| formula | symmetry | system | functional | remark | result |
|---|---|---|---|---|---|
| Rb2BiWO4(PO4) | Ibca | - | ML-HSE06 hybrid DFT | - | formation energy -2.11 eV atom⁻¹ |
| GdMgScO₄ | Pnma, orthorhombic | neutral V_O, O-rich | ML-r2SCAN meta-GGA | - | formation enthalpy 6.81 eV |
| CuCrP₂S₆ | C2/c, monoclinic | - | ML-r²SCAN+rVV10 | - | formation energy -0.48 eV atom⁻¹ |
| FeZn(OH)₃Cl | P2₁/m, monoclinic | - | ML-HSE06 hybrid DFT | - | optical permittivity ε_opt 2.86 |
| bilayer CaCl₂(F₂O)₂ | - | - | ML-r²SCAN+rVV10 | this method failed a lab check | ideal work of separation 0.279 J/m2 |
| Ru(0001)/Na₂O(111) (antifluorite type) interface | - | - | ML-r²SCAN+rVV10 with HSE06 band edges | - | electron barrier height 2.55 eV |
| Gd₂H₂ICl₃ | P3m1, trigonal | - | ML-r²SCAN+rVV10 | - | effective mass (holes) 1.89 m0 |
| Sr₃TaAs₃O | Pnma, orthorhombic | - | ML-r²SCAN+U | - | K0 46.0 GPa |
| (110)-oriented Ba₂Mn₂In surface | P4/mbm, tetragonal | - | ML-r2SCAN meta-GGA | - | surface energy per unit area 0.53 J/m2 |
| Hf2ZrPt9 | R-3m | (11-26) surface | ML-r2SCAN meta-GGA | - | work function φ 4.77 eV |
| tetragonal MoO₂(100)/PtTe(0001) interface | - | - | ML-r²SCAN+rVV10 | this method failed a lab check | work of separation W_sep 0.31 J/m2 |
| C₉H₁₂CuN₄O₆ | P1̄, triclinic | - | ML-r²SCAN+rVV10 | - | average electron effective mass 24.7 m0 |
| Fm-3m Ca(110) on Imma Ca3GeO(110) | - | - | ML-r²SCAN+rVV10 with HSE06 band edges | this method failed a lab check | electron barrier height 0.41 eV |
| BaO(100) deposited on YTaO₄(001) | - | - | ML-r²SCAN+rVV10 with HSE06 band edges | - | VBO (film relative to the substrate) 2.13 eV |
| Ti₂N(110)/Bi₂O₂Se(101) interface | - | - | ML-r²SCAN+rVV10 | this method failed a lab check | work of separation W_sep 3.73 J/m2 |
| amorphous As77Al23 oxynitride with 36% N | - | - | ML-r2SCAN meta-GGA | a learned potential made the glass | form. energy -1.53 eV atom⁻¹ |
| amorphous Ga31S69 | - | - | ML-r²SCAN+rVV10 | a learned potential made the glass | density (d) 2.97 g/cm3 |
| B in W at 650 K | - | - | ML-r2SCAN meta-GGA | - | intergranular segregation free energy -3.41 eV |
| ZrSiO₄(100) deposited on CsH(100) | - | - | ML-r²SCAN+rVV10 with HSE06 band edges | - | VBO (film relative to the substrate) -3.17 eV |
| (101̄0)-oriented Li₅SbSe surface | P6₃/mmc, hexagonal | - | ML-r2SCAN meta-GGA | - | VBM depth below vacuum 3.24 eV |
| Fm-3m TiN(100) on Fdd2 Sr3As4(010) | - | - | ML-r²SCAN+rVV10 with HSE06 band edges | this method failed a lab check | electron barrier height 0.30 eV |
| amorphous Sb7Ga7Se57Te29 | - | - | an ML model of a learned potential | - | mass per unit volume 4.98 g/cm3 |
| (101̄)-oriented Be₃Nb₂SiNi₆Ir₂Ru₂ surface | P2₁/c, monoclinic | - | ML-RPBE | - | adsorption energy of OOH calculated with the RPBE functional 2.53 eV |
| CuZn(110)/CuAlO₂(011̄2) (delafossite type) interface | - | - | ML-r²SCAN+rVV10 with HSE06 band edges | - | electron barrier height 1.74 eV |